Machine-learning estimates for materials that may not exist (not first-principles results)

compound	space group	case	theory	remark	result
CaSrAl	I4mm	-	ML-r2SCAN meta-GGA	-	shear elastic modulus 16.5 GPa
ZnIn2GeP4	I-42m	P on Ge's site	ML-DD-RSH-CAM	further charges may be stable	acceptor ionization energy (0/−) 1.76 eV